Estimates, from a fitted model

ML-estimated bulk modulus [GPa]:
Ba₁.₉₆Sr₀.₀₄WO₅: 87
Fm3̄m Hg₀.₀₃Sr₀.₉₇Cl₂: 34.7
potassium triiodide (KI₃): 7.3
BaFeAsF: 62
Bi(BrO3)3: 33.4
Ge1 Te1 Ti3: 106
As₁.₉₄P₀.₀₆Te₃: 33.6
Ge1 S4 Zn2: 53
SmCrSb3: 81
Ca₀.₉₆Ba₀.₀₄Co₂Si₂: 100
Co3W3Al: 266
Al1 C1 Na1 Nb1: 98
Ga6 Lu1 Sm2: 76
Ca19 Cu8 N7: 54
Mg1 S4 Y2: 70
Fe2 Nb1 O8 Ta1 (P4₂/mnm): 206